hexagonal LaP3O9·3H2O (P-6) / ML-r2SCAN meta-GGA / shear modulus 21 GPa